| formula | space group | functional | result |
|---|---|---|---|
| Y3Au3Bi4 | I422 | ML-r²SCAN, from the Fermi surface | directionally averaged Drude plasma energy 2.04 eV |
| Nb2AlIn3P2 | P63/mmc | ML-r2SCAN | Drude plasma frequency calculated with r2SCAN 3.81 eV |
| Hf4AlC2P | P-6m2 | ML-r2SCAN | ω_p 3.82 eV |
| Si16Sb3Te8 | Pm-3n | ML-r²SCAN+rVV10 | ω_p 1.82 eV |
| As₃Ge₈SmYZr₁₈ | P6̄2m, hexagonal | ML-r2SCAN | ω_p 2.32 eV |
| As₃Ge₃O₂₀Ta₃Tl | Cmmm, orthorhombic | ML-r2SCAN | ω_p 1.84 eV |
| MgRh4Si6 | I-42m | ML-r2SCAN | ω_p 3.15 eV |
| Ga₄Pd₂Pt₄Sr | Cmmm, orthorhombic | ML-r2SCAN | ω_p 4.25 eV |